Approximate values from a learned model for possibly hypothetical materials

[ML-r²SCAN+U] Dy2FeAsO7 [I4/mmm] (remark: 4f levels left out): predicted derivative of the band gap with respect to ln V = -2.06 eV
[ML-r2SCAN] CaSb3F15 [P212121]: predicted derivative of the band gap with respect to ln V = 1.13 eV
[ML-r²SCAN+rVV10] NaTbSe2 [R-3m] (remark: 4f levels left out): predicted derivative of the band gap with respect to ln V = 2.72 eV
[ML-r2SCAN] Gd2NBr3 [P-1]: predicted derivative of the band gap with respect to ln V = 0.45 eV
[ML-r²SCAN+rVV10] Rh3MoTe4Cl4 [P3m1]: predicted derivative of the band gap with respect to ln V = 0.63 eV
[ML-r2SCAN] ZnSnAsP [I212121]: predicted derivative of the band gap with respect to ln V = -5.29 eV
[ML-r2SCAN] Ba2AlNbO6 [R-3m]: predicted derivative of the band gap with respect to ln V = -1.05 eV
[ML-r2SCAN] La2MnInS6 [P21/c]: predicted derivative of the band gap with respect to ln V = 1.15 eV